In3Au2Sb (C2/m); ML-r2SCAN; formation energy -0.19 eV atom⁻¹